Estimates, from a fitted model

For each compound: ML-estimated fundamental band gap [electron-volts]; ML-estimated static dielectric constant; ML-estimated thermal conductivity [W/(m K)]
Ca0.9Cd0.1O, 5.71 12.7 6.3
Ca2Se0.9S0.1O, 4.07 11.9 4.7
Cu0.05Li0.95ErS2, 3.03 15.5 2.0
In0.16Ga0.84N, 2.75 10.4 28
In1.3Ga0.7HgSe4, 1.65 12.9 1.0
NaGaO1.05Se0.95, 3.17 9.0 2.8
Tb3.88Tl0.12GaSbS9, 2.23 18.4 0.8
Ga1.99Cu0.01Te2.99, 1.07 13.6 1.9
P6PbSe10, 1.83 15.8 1.1
Sr3As2(SeO4)4, 4.52 9.1 1.6
Cu0.5P0.5, 1.14 14.8 18
Nd3WBr3O6, 3.34 17.8 1.3
Rb2CsBiCl6, 3.30 9.4 0.38
Rb19H19Hg7Se19Br4O4, 2.17 9.1 0.51
AgGeIrS4, 1.49 12.8 1.5
Hg(ScS2)2, 1.68 17.4 2.1
Zn0.9Mn0.1Hg3Se2Cl4, 2.20 11.4 0.42
Cd3(SBr)2, 2.74 11.2 0.9
Zn3Ba2Si2N6, 2.95 15.2 3.0
In2S2.94O0.06, 2.10 17.7 1.9
Zn4As6N12Se, 3.15 9.6 10
Nb0.27Ta2.73Br8, 0.65 7.3 1.1
CdAg2SnTe4, 0.70 12.0 1.0
AlAg0.1Cu0.9Se2 (I-42d), 2.66 8.2 2.0